Machine-learning estimates, not calculations

formula & space group & case & method & remark & result \\
\hline
C & Fd-3m & pair made of an interstitial H atom and a substitutional Se dopant (H_i–Se_C) & ML-estimated hybrid DFT (HSE06) & shallow levels aren't counted & transition level above valence band (0/-1) 5.06 eV \\
monoclinic ZrO2 & - & pair made of a Re substitutional on Zr and a N substitutional on O (Re_Zr–N_O) & ML-hybrid DFT (HSE06) & shallow levels aren't counted & transition level above valence band (-2/-3) 5.16 eV \\
A-type La2O3 & - & pair made of a Mn substitutional on La and a Fe substitutional on La (Mn_La–Fe_La) & ML-hybrid DFT (HSE06) & shallow levels aren't counted & transition level above valence band (+4/+3) 0.05 eV \\
beta-Si3N4 & - & pair made of a C substitutional on N and a B substitutional on Si (C_N–B_Si) & ML-hybrid DFT (HSE06) & shallow levels aren't counted & transition level above valence band (0/-1) 2.46 eV \\
rhombohedral LaAlO3 & - & pair made of a Cu substitutional on Al and a Ba substitutional on Al (Cu_Al–Ba_Al) & estimated hybrid DFT (HSE06) & shallow levels aren't counted & transition level above valence band (-1/-2) 1.65 eV \\
theta-Al2O3 & - & pair made of an interstitial H atom and a C substitutional on O (H_i–C_O) & ML-predicted hybrid DFT (HSE06) & shallow levels aren't counted & transition level above valence band (+1/0) 2.22 eV \\
zinc-blende GaP & - & pair made of an interstitial N atom and a B substitutional on Ga (N_i–B_Ga) & ML-predicted hybrid DFT (HSE06) & shallow levels aren't counted & transition level above valence band (+1/0) 0.48 eV \\
beta-Ga2O3 & - & pair made of an O interstitial and a Sr substitutional on Ga (O_i–Sr_Ga) & surrogate hybrid DFT (HSE06) & shallow levels aren't counted & transition level above valence band (0/-1) 2 eV \\
monoclinic HfO2 & - & pair made of a Sn substitutional on Hf and a Be substitutional on Hf (Sn_Hf–Be_Hf) & surrogate hybrid DFT (HSE06) & shallow levels aren't counted & transition level above valence band (-2/-4) 4.74 eV \\
Si2N2O & Cmc21 & pair made of a P substitutional on Si and a Ga substitutional on O (P_Si–Ga_O) & estimated hybrid DFT (HSE06) & shallow levels aren't counted & transition level above valence band (+4/+3) 0.06 eV \\
zinc-blende InP & F-43m & pair made of a Li substitutional on In and an Al substitutional on In (Li_In–Al_In) & ML-estimated hybrid DFT (HSE06) & shallow levels aren't counted & transition level above valence band (-1/-2) 0.45 eV \\
InGaZnO4 & P2/m & pair made of a Mg substitutional on In and a Ca substitutional on In (Mg_In–Ca_In), an ordered alloy & surrogate hybrid DFT (HSE06) & shallow levels aren't counted & transition level above valence band (-1/-2) 1.08 eV \\
bixbyite In2O3 & - & pair made of a Ti substitutional on In and a Mo substitutional on In (Ti_In–Mo_In) & estimated hybrid DFT (HSE06) & shallow levels aren't counted & transition level above valence band (+4/+3) 1.4 eV \\
cubic Y2O3 & Ia-3 & pair made of an interstitial Na atom and a Si substitutional on Y (Na_i–Si_Y) & surrogate hybrid DFT (HSE06) & shallow levels aren't counted & transition level above valence band (0/-1) 5.02 eV \\
α-quartz GeO2 & P3121 & Mn on Ge's site next to Si on Ge's site & estimated hybrid DFT (HSE06) & shallow levels aren't counted & transition level above valence band (+1/0) 2.18 eV \\
3C-SiC & F-43m & Cl on C's site next to interstitial O & ML-predicted hybrid DFT (HSE06) & shallow levels aren't counted & transition level above valence band (+3/+2) 1.34 eV \\
diamond cubic Si & Fd-3m & pair made of an interstitial Na atom and an interstitial Li atom (Na_i–Li_i) & ML-estimated hybrid DFT (HSE06) & shallow levels aren't counted & transition level above valence band (+2/0) 0.98 eV \\
HfZrO4 & Pc & In on Hf's site next to interstitial F, an ordered alloy & ML-estimated hybrid DFT (HSE06) & shallow levels aren't counted & transition level above valence band (-2/-4) 5.55 eV \\
α-quartz SiO2 & P3221 & I on O's site next to P on O's site & ML-hybrid DFT (HSE06) & shallow levels aren't counted & transition level above valence band (0/-1) 6.97 eV \\
wurtzite AlN & - & pair made of a Mo substitutional on Al and a Hf substitutional on Al (Mo_Al–Hf_Al) & ML-hybrid DFT (HSE06) & shallow levels aren't counted & transition level above valence band (+3/+2) 1.32 eV \\
alpha-GaN & - & pair made of a N interstitial and a Sr substitutional on Ga (N_i–Sr_Ga) & ML-hybrid DFT (HSE06) & shallow levels aren't counted & transition level above valence band (0/-1) 2.46 eV \\
rock-salt MgO & - & pair made of a Sn substitutional on Mg and a C substitutional on O (Sn_Mg–C_O) & surrogate hybrid DFT (HSE06) & shallow levels aren't counted & transition level above valence band (+2/+1) 1.99 eV \\
zinc-blende GaAs & F-43m & pair made of a Mg substitutional on Ga and a Cu substitutional on Ga (Mg_Ga–Cu_Ga) & surrogate hybrid DFT (HSE06) & shallow levels aren't counted & transition level above valence band (-1/-2) 0.43 eV \\
cubic BAs & F-43m & La on B's site next to interstitial vanadium (V, which isn't a vacancy) & ML-predicted hybrid DFT (HSE06) & shallow levels aren't counted & transition level above valence band (+1/0) 1.45 eV \\
cubic ZnS & - & pair made of a Ga substitutional on S and a F substitutional on S (Ga_S–F_S) & ML-hybrid DFT (HSE06) & shallow levels aren't counted & transition level above valence band (+2/+1) 0.57 eV \\
zinc-blende ZnSe & - & pair made of an interstitial F atom and a Be substitutional on Zn (F_i–Be_Zn) & ML-estimated hybrid DFT (HSE06) & shallow levels aren't counted & transition level above valence band (0/-1) 0.41 eV \\
zinc-blende SiGe & F-43m & vacancy of Si next to interstitial K, an ordered alloy & ML-predicted hybrid DFT (HSE06) & shallow levels aren't counted & transition level above valence band (+1/0) 0.05 eV \\
molybdenite (MoS2) & P63/mmc & pair made of a Sc substitutional on Mo and a N substitutional on S (Sc_Mo–N_S) & ML-hybrid DFT (HSE06) & shallow levels aren't counted & transition level above valence band (-2/-3) 1.26 eV \\
tetragonal SrTiO3 & I4/mcm & Sr on Ti's site next to Zr on Sr's site & ML-hybrid DFT (HSE06) & shallow levels aren't counted & transition level above valence band (+3/+2) 0.46 eV \\
diamond-cubic Ge & Fd-3m & P on Ge's site next to S on Ge's site & surrogate hybrid DFT (HSE06) & shallow levels aren't counted & transition level above valence band (+1/-1) 0.74 eV \\
CuAu-I ordered InGaAs2 & P-4m2 & F on As's site next to Si on Ga's site, an ordered alloy & ML-hybrid DFT (HSE06) & shallow levels aren't counted & transition level above valence band (+3/+1) 0.08 eV \\